Estimates, from a fitted model

For each compound: ML-estimated formation enthalpy [eV/atom]; ML-estimated volume per atom [Å^3]; ML-estimated melting point [K]
Ni3Zn11 | -0.19, 13.56, 1002
CdSm2O4 | -3.0, 15.46, 2024
PdK2Li2O4Cl2 | -1.5, 17.59, 746
Ni2ZrO4 | -2.3, 10.69, 2198
H0.94Br1.98Cl0.02 | -0.17, 25.1, 238
CoMn2 | -0.12, 12.14, 1529
Ga1.89Sn0.11O3 | -2.2, 10.69, 1835
CrTe3 | -0.27, 26.8, 1044
Mg(GaF4)2 | -3.2, 11.95, 1121
HfIn3 | -0.23, 22.1, 1408
InCl3 | -1.4, 26.5, 681
Li5HN2 | -0.53, 9.60, 971
PtReCsO6 | -1.4, 16.26, 1240
CsPt13 | 0.02, 16.75, 1876
Mg2AsHO5 | -2.3, 10.56, 1416
Mn3H (I4/mcm, no. 140) | -0.10, 9.82, 1243
Pd2BaK4Cl10 | -1.8, 28.8, 786
rhodium(III) bromide (RhBr3) | -0.59, 25.5, 730
Nb23Si6 | -0.34, 17.04, 2324
MnPNi2 | -0.52, 11.48, 1323
Cl15Cs3I2Pb6Pd | -1.3, 31.4, 700
NdLa2S2I3Cl2 | -2.3, 30.1, 1240
NdIO (P4/nmm, no. 129) | -3.0, 25.3, 1690
FeCrO4 | -1.7, 12.28, 1330